Estimates for ideal, clean interfaces

When the body-centered tetragonal In (001)/cubic Cs2SnCl6 (100) interface is calculated with ML-estimated r²SCAN+rVV10 (remark: this method failed a lab check: work of separation), the work of separation W_sep is 0.17 J/m^2.

We ran ML-estimated r²SCAN+rVV10 on Pm-3n Mo3Ge(110) on R-3c Ni3C(01-12) and found that its work of separation W_sep is 5.21 J/m^2.

When the cubic GaP (110)/tetragonal LaCuOS (001) interface is calculated with ML-estimated r²SCAN+rVV10, the work of separation W_sep is 0.98 J/m^2.

When the C40 NbGe2 (10-11)/cubic SrO (100) interface is calculated with ML-estimated r²SCAN+rVV10 (remark: this method failed a lab check: work of separation), the work of separation W_sep is 1.03 J/m^2.

When the orthorhombic Ru4Si3 (001)/cubic Fe (110) interface is calculated with ML-estimated r²SCAN+rVV10, the work of separation W_sep is 4.16 J/m^2.

When Pd(001) on K-ended KMgF3(001) (cubic perovskite structure) is calculated with ML-estimated r²SCAN+rVV10 (remark: this method failed a lab check: a work of adhesion's change between two substrates), the work of separation W_sep is 0.42 J/m^2.

We ran ML-estimated r²SCAN+rVV10 on the tetragonal Sr3Ti2O7 (001)/rock-salt LiI (100) interface and found that its work of separation W_sep is 0.39 J/m^2.

When Pnnm FeAs2(001) on Pnma CaZrO3(001) is calculated with ML-estimated r²SCAN+rVV10, the work of separation W_sep is 1.31 J/m^2.

We ran ML-estimated r²SCAN+rVV10 on Pm-3m CoGa(110) on F-43m CdSe(110) (remark: this method failed a lab check: work of separation) and found that its work of separation W_sep is 1.1 J/m^2.

We ran ML-estimated r²SCAN+rVV10 on the cubic ScAl3 (100)/body-centered tetragonal In (001) interface and found that its work of separation W_sep is 1.64 J/m^2.

When P63/mmc Ti3SiC2(0001) on I4/mmm NbGa3(112) is calculated with ML-estimated r²SCAN+rVV10, the work of separation W_sep is 3.92 J/m^2.

We ran ML-estimated r²SCAN+rVV10 on Fm-3m YSe(100) on Fm-3m NbN(100) and found that its work of separation W_sep is 1.09 J/m^2.

We ran ML-estimated r²SCAN+rVV10 on the ε-Cu15Si4 (100)/L12 Ni3Si (100) interface and found that its work of separation W_sep is 4.3 J/m^2.

We ran ML-estimated r²SCAN+rVV10 on the cubic AgBr (110)/antiperovskite K3AuO (110) interface and found that its work of separation W_sep is 0.74 J/m^2.

When Sr(001) on CoO-ended PtCoO2(01−11) (delafossite structure) is calculated with ML-estimated r²SCAN+rVV10 (remark: this method has passed no lab check, and failed one on pairs that react), the work of separation W_sep is 2.49 J/m^2.

We ran ML-estimated r²SCAN+rVV10 on the monoclinic Nb2Se (100)/cubic Ge (110) interface (remark: this method failed a lab check: work of separation) and found that its work of separation W_sep is 1.65 J/m^2.

We ran ML-estimated r²SCAN+rVV10 on Fm-3m Al(100) on Cmcm YGe(111) and found that its work of separation W_sep is 1.79 J/m^2.

When the tetragonal Nb4O5 (201)/hexagonal TlInS2 (0001) interface is calculated with ML-estimated r²SCAN+rVV10 (remark: this method failed a lab check: work of separation), the work of separation W_sep is 0.46 J/m^2.

We ran ML-estimated r²SCAN+rVV10 on the orthorhombic Cs2Se3 (010)/trigonal MgI2 (01-11) interface and found that its work of separation W_sep is 0.23 J/m^2.

When the cubic TmAu (100)/orthorhombic SrBi2Ta2O9 (100) interface is calculated with ML-estimated r²SCAN+rVV10 (remark: this method failed a lab check: work of separation), the work of separation W_sep is 3.41 J/m^2.

We ran ML-estimated r²SCAN+rVV10 on the bcc Nb (110)/cubic CsAu (110) interface (remark: this method failed a lab check: work of separation) and found that its work of separation W_sep is 1.46 J/m^2.

When Fm-3m K2SnCl6(111) on P42/nmc HfO2(101) is calculated with ML-estimated r²SCAN+rVV10, the work of separation W_sep is 0.49 J/m^2.

When Pnma CaSnO3(100) on P21/c SrNb2O6(010) is calculated with ML-estimated r²SCAN+rVV10, the work of separation W_sep is 2.13 J/m^2.

When the orthorhombic Zr2Se (100)/cubic NiAl (111) interface is calculated with ML-estimated r²SCAN+rVV10, the work of separation W_sep is 2.4 J/m^2.

When P63/mmc Os(10-11) on Fm-3m ThN(110) is calculated with ML-estimated r²SCAN+rVV10, the work of separation W_sep is 3.26 J/m^2.

We ran ML-estimated r²SCAN+rVV10 on the hexagonal Ti5Si3 (10-10)/tetragonal NbPd3 (001) interface and found that its work of separation W_sep is 4.52 J/m^2.

We ran ML-estimated r²SCAN+rVV10 on Cmmm Ta5B6(010) on I4/mcm RbN3(001) (remark: this method failed a lab check: work of separation) and found that its work of separation W_sep is 2.16 J/m^2.

When the hexagonal Co (10-11)/tetragonal CdSnAs2 (110) interface is calculated with ML-estimated r²SCAN+rVV10 (remark: this method failed a lab check: work of separation), the work of separation W_sep is 2.13 J/m^2.

We ran ML-estimated r²SCAN+rVV10 on the tetragonal Si3Ge (210) [diamond structure (310)]/tetragonal GeO2 (100) interface and found that its work of separation W_sep is 1.18 J/m^2.

When the B2 HoMg (110)/rhombohedral LaAlO3 (10-14) interface is calculated with ML-estimated r²SCAN+rVV10 (remark: this method failed a lab check: work of separation), the work of separation W_sep is 2.44 J/m^2.

When the tetragonal TaMoN (001)/tetragonal Ni3P (100) interface is calculated with ML-estimated r²SCAN+rVV10, the work of separation W_sep is 2.44 J/m^2.

We ran ML-estimated r²SCAN+rVV10 on the cubic NaF (100)/antifluorite Mg2Si (111) interface and found that its work of separation W_sep is 0.53 J/m^2.